| formula | symmetry | system | method | result |
|---|---|---|---|---|
| MgTi3Y4 | Cmmm | (201) surface | ML-RPBE | H adsorption energy (RPBE) -0.98 eV |
| La2ZrN3 (001) surface | #71 | - | an ML model of the study of adsorption in HSE06 (starting from r2SCAN's structures) | hybrid-DFT (HSE06) adsorption energy for *O -1.35 eV |
| CsCo3O6 (100) surface | #12 | - | ML-RPBE | Cl adsorption energy (RPBE) 0.05 eV |
| Nd3Pd5Sn5 (131) surface | #12 | - | an ML model of the study of adsorption in HSE06 (starting from r2SCAN's structures) | ΔE_ads(CO) at the HSE06 level -0.97 eV |